Surrogate-model predictions

A15 Nb₃Te(111)/tetragonal HfO₂(101) was studied in ML-r2SCAN+rVV10 (remark: this method failed a lab check: work of separation), where its work of separation (WoS) equals 1.98 J/m^2.

Within ML-r2SCAN+rVV10, delafossite PtCoO₂(112̄0)/chalcopyrite CuBS₂(103) (remark: this method failed a lab check: work of separation) is found to have a work of separation (WoS) of 1.35 J/m^2.

cubic LaRu₂(111)/hexagonal LaZn₅(0001) was studied in ML-r2SCAN+rVV10, where its work of separation (WoS) equals 2.97 J/m^2.

Pm-3n Nb3Au(100) on I41/a SrMoO4(001) was studied in ML-r2SCAN+rVV10 (remark: this method failed a lab check: work of separation), where its work of separation (WoS) equals 2.08 J/m^2.

rhombohedral Sb(0001)/marcasite-type OsSb₂(010) was studied in ML-r2SCAN+rVV10 (remark: this method failed a lab check: work of separation), where its work of separation (WoS) equals 0.51 J/m^2.

Within ML-r2SCAN+rVV10, hexagonal Pd₂Ge(101̄0)/orthorhombic BeSiN₂(010) (remark: this method failed a lab check: work of separation) is found to have a work of separation (WoS) of 1.83 J/m^2.

orthorhombic MgSiN₂(100)/tetragonal RbN₃(101) was studied in ML-r2SCAN+rVV10, where its work of separation (WoS) equals 0.87 J/m^2.

Within ML-r2SCAN+rVV10, Pmmn CuTe(001) on Pm-3m YZn(111) is found to have a work of separation (WoS) of 1.62 J/m^2.